# ML estimates for known or invented materials

With ML-DFT-PBEsol, we obtain for La4IrO7 (C2/m) an estimated electronic band gap of 0.0 eV.
With ML-DFT-r2SCAN, we obtain for YScZrO5 (Cmc21) a formation enthalpy of -3.8 eV/atom.
With ML-DFT-r2SCAN, we obtain for LaCo4Al (P-6m2) a plasma frequency of 3.7 eV.
Calculations on a neutral Zn vacancy in TmZnAu (P63/mmc) (Zn-rich) with ML-DFT-r2SCAN yield an E_form of 1.2 eV.
Calculations on Re(0001) on NaCl(001) (rock salt structure) with ML-r²SCAN+rVV10 (remark: this method failed a lab check) yield a work of separation of 0.4 J/m^2.
With ML-r²SCAN+rVV10 with HSE06 band edges, we obtain for a Cu vacancy in Cu2SiTe3 (Cc) (growth conditions giving the lowest defect formation energy) (remark: further charges may be stable) an E_form (E_F at midgap) of -0.2 eV.
With ML-r²SCAN+rVV10 with HSE06 band edges, we obtain for hexagonal ScB2(11-20)/orthorhombic BiVO4(010) (remark: this method failed a lab check) a Schottky barrier Φ_n of 0.4 eV.
Calculations on LiBiMnO4 (Imma) with ML-DFT-r2SCAN yield a hole eff. mass of 1.6 m_0.
Calculations on a neutral Pd vacancy in Sc7Pd3H5 (P63mc) (Pd-rich conditions) with ML-DFT-r2SCAN yield an E_form of 2.2 eV.
Calculations on the tetragonal HfO2(001)/rhombohedral Tl2O(0001) interface with ML-r²SCAN+rVV10 with HSE06 band edges yield a hole barrier from HfO2 into Tl2O of -3.8 eV.
With ML-DFT-r2SCAN, we obtain for crystalline IrAlN2 on amorphous ZrO2 with 2 O/nm² between them (remark: a learned potential made the glass; this method failed a lab check) an EWF of 4.3 eV.
With ML-r²SCAN+rVV10, we obtain for Ti0.66Ta0.34O2.17 glass (remark: a learned potential made the glass) a mass per unit volume of 5.5 g/cm3.
Calculations on the interface between TiN(001) and TiC(110) with ML-r²SCAN+rVV10 (remark: this method failed a lab check) yield a work of separation of 3.1 J/m^2.
With ML-DFT-r2SCAN, we obtain for HfSiO4 with a largely disordered Sr3Nb overlayer (remark: a learned potential made the glass) an unrelaxed W_sep of 3.1 J/m^2.
Calculations on silicon boron oxynitride glass (Si0.95B0.05O0.79N0.79) with ML-r²SCAN+rVV10 (remark: a learned potential made the glass) yield a modulus of elasticity of 157 GPa.
With ML-DFT-HSE06, we obtain for Au6Pd5Rh (Immm) an estimated electronic band gap of 0.0 eV.